Machine-learning estimates, not calculations

The C_O substitutional defect adjacent to I substituting for O in monoclinic HfO2 (P21/c) was studied in ML-HSE06, where its binding energy (positive if they attract) (between neutral defects) equals 3.55 eV.